Estimates, from a fitted model

For each compound: ML-estimated fusion temperature [kelvins]; ML-estimated modulus of rigidity [GPa]; ML-estimated thermal conductivity [W/(m K)]
Mg2InSbN4 = 1700 64 17.1
Rb-Cd compound Rb₂Cd = 420 2.07 12.9
ZnIn (Fd-3m) = 470 11.3 93
K₂BiCl₅ (potassium bismuth chloride) = 740 8.0 0.55
Zr-Cu compound ZrCu₃ = 1300 43.4 31.4
Mg0.81Fe0.19O (Fm-3m) = 2300 108 9.0
MgSi (magnesium silicide) (Pm-3m) = 1100 35.4 29.1
Pt₃Pb₂Se₂ (platinum lead selenide) = 1100 24.0 4.08
Ca5Cd3 = 940 13.4 37.9
Zr10H5C5N4Cl7 = 1500 40.7 8.7
Ho-Pt compound Ho₂Pt (Fd-3m) = 1800 26.5 5.2
Ti₂H₂O₃ = 1400 66 3.44
In₂CdSiAs₂P₂ = 1200 33.9 3.83
SiCl3 = 230 3.80 1.86
Mn3As14 = 920 47.4 2.91
diphosphorus trisulfide (P₂S₃) (C2/m) = 580 11.0 3.11
Cu-Ru compound CuRu = 1500 85 47.8
Mn₂Ge (manganese germanide) = 1200 51 7.0
Sr₂ClF₃ = 1400 30.6 2.75
germanium dichloride (GeCl₂) = 420 9.1 1.57
Co-W compound CoW₂ = 2300 124 20.2
copper(II) iodide (CuI₂) = 650 8.8 1.48
rhenium ditelluride (ReTe₂) = 1400 27.1 5.5
Ca₀.₉Sr₀.₁F₂ (calcium strontium fluoride) (Fm-3m) = 1600 40.8 5.5
Sc₅Ge₃ (scandium germanide) = 2300 67 3.56
NdCs₆Sb₂Cl₁₅ = 810 6.8 0.297
Bi₄Cl₂O = 700 13.3 0.56
AgSSbSe = 810 13.2 0.362
FeI3 = 620 7.8 1.11
Au₅Ge₃ (gold germanide) = 780 22.1 19.2
SiPd₅ = 1500 55 30.8
Li-Mg compound LiMg₂ = 750 15.5 98